The following values are all machine-learning estimates of the named functional's results, rather than calculations or measurements. Some random noise has been added.

Applied to Cr occupying one In site as a nearest neighbour of Ag at a site normally held by In in InP (F-43m), surrogate HSE06 gives the neutral complex binding energy as 0.5 eV.
Surrogate HSE06 pair dissociation energy (energy needed to split the neutral pair into isolated neutral defects) for the nearest-neighbour configuration of the S interstitial and an interstitial Co atom in diamond: 6.3 eV.
Q: What is the surrogate HSE06 defect-pair binding energy for the O interstitial and one Si atom in place of a host O atom on neighbouring sites in polar orthorhombic HfO2 (remark: all defects neutral)? A: 3.7 eV.
In surrogate HSE06, the binding energy (cost of moving the two defects far apart, all species neutral) associated with a single Ta interstitial as a nearest neighbour of substitutional Na on the Y site in bixbyite Y2O3 is about 6.4 eV.
Estimated neutral-pair binding energy (positive when the pair is more stable than its separate neutral parts) for a pair of adjacent defects in θ-Al2O3 comprising the Na interstitial and a single N atom replacing O (surrogate HSE06): 4.3 eV.
Here the neutral complex binding energy for a single Si atom replacing In and a single Nb interstitial in adjacent positions in the bixbyite In2O3 lattice is given by surrogate HSE06 as 0.45 eV.
The surrogate HSE06 functional places the neutral binding energy (referenced to the two isolated neutral defects, positive if pairing is favoured) for Mn occupying one Zr site directly beside one Fe atom in place of a host Hf atom in HfZrO4 at about 1.6 eV.
Within the surrogate HSE06 approximation, the defect-defect binding energy for a single Mo atom replacing Ti immediately neighbouring one Ag atom in place of a host Sr atom in SrTiO3 (I4/mcm) (remark: all defects neutral) takes the value 1.26 eV.
Q: What is the surrogate HSE06 neutral-state binding energy for the nearest-neighbour configuration of the Ca-on-Sc substitution and Re occupying one Sc site in bixbyite Sc2O3? A: 1.5 eV.
For one Co atom in an interstitial position with the In-on-Mo substitution as its nearest neighbour in bulk 2H-MoS2, the pair binding strength (energy by which the neutral pair lies below its separate neutral constituents) expected from surrogate HSE06 is 1.1 eV.
We report the surrogate HSE06 neutral binding energy (referenced to the two isolated neutral defects, positive if pairing is favoured) for the As_La substitutional defect with an extra Cu atom between lattice sites as its nearest neighbour in hexagonal La2O3 as 1.84 eV.
Within the surrogate HSE06 approximation, the pair binding energy (energy of the isolated neutral defects minus that of the neutral pair) for the first-neighbour pair formed by C substituting for Si and an extra Li atom between lattice sites in ZrSiO4 (I41/amd) takes the value 1.4 eV.
Going by surrogate HSE06, the defect-pair binding energy for the V_Si defect with Zr occupying one Si site as its nearest neighbour in 3C-SiC (remark: all defects neutral) should be 0.2 eV.
If you need the binding energy (cost of moving the two defects far apart, all species neutral) for the Cr_i defect paired with Si substituting for In at nearest-neighbour distance in In2O3, surrogate HSE06 gives 0.33 eV.
Based on surrogate HSE06, the binding energy (energy released when two neutral defects form a neutral pair) for SrTiO3 with the Sn-on-Sr substitution sitting right next to a single La atom replacing Sr is estimated at about 0.56 eV.
When Fe occupying one Ge site next to Si on the Ge sublattice in quartz-type GeO2 is treated with surrogate HSE06, the pairing energy (isolated neutral defects minus neutral pair, positive if bound) is 0.69 eV.
